At the ML-DFT (r2SCAN) level, ErGe2Rh2 (105) (space group I4/mmm, No. 139) shows a work function of 4.0 eV.
At the ML-DFT (r2SCAN) level, CdCs8In10 (space group P21, No. 4) (at 300 kelvin) shows an isotopically pure lattice thermal conductivity of 0.24 W/(m K).
At the ML-r2SCAN+U level, Ba2BiNiO6 (space group Fm-3m, No. 225) shows a formation energy of -1.9 eV/atom.
According to ML-DFT (r2SCAN), I2OSr2 (space group Ibam, No. 72) has an electronic permittivity by r2SCAN of 3.7.
According to ML-HSE06 + SOC, Al0.5625Ga0.4375As0.4375Sb0.5625/GaP0.5Sb0.5 on In0.045Ga0.955As(001) (remark: this method failed a lab check) has an electron barrier from the first layer into the second of 0.1 eV.
At the ML-r2SCAN+U level, doubly ordered perovskite NaNiO6WY shows a hole mass of 6 m_e.
According to ML-r2SCAN+rVV10 with HSE06 band edges, monolayer WSi2N4 on PdTe2 (remark: this method failed a lab check) has an electron barrier of 1.7 eV.
At the ML-hybrid DFT (HSE06) level, LaO12Sc3Y4 (10-2) (space group C2/c, No. 15) (from the bulk band edges) shows an ionization potential of 6.7 eV.
According to ML-DFT (r2SCAN), GaInSb2 (space group P-4m2, No. 115) (temperature: 300) has a mean lattice thermal conductivity with one isotope of each element at 300 K by the Boltzmann equation in r2SCAN of 15 W/(m K).
At the ML-DFT (r2SCAN) level, Cu2S2SiTe2Zn (space group C2, No. 5) shows an electronic permittivity by r2SCAN of 9.
According to ML-r2SCAN+rVV10, ZnAl2GeAs4 (space group I-4) has a formation energy of -0.4 eV/atom.
At the ML-HSE06 with spin-orbit coupling where it matters, over all directions level, C10H12N8S2Zn (space group C2/c, No. 15) shows an electron effective mass of 5 m_e.
According to ML-DFT (r2SCAN), amorphous Si82Ti18 oxynitride with 18% N (remark: a learned potential made the glass) has a static dielectric constant of 6.2.
According to ML-DFT (r2SCAN), the Rh(Zr) alloy at 650 K has a free energy of segregation to grain boundaries of -0.6 eV.
At the ML-DFT (r2SCAN) level, the neutral P vacancy in Hg3P6Pd20 (space group Fm-3m, No. 225) (phosphorus-rich environment) shows a formation energy of 2.3 eV.
According to ML-DFT (r2SCAN), Mg and Ti on each other's sites in Mg2Ti3WN6 (space group R3m) (charge: 0) has an energy to exchange two nearby atoms of -0.4 eV.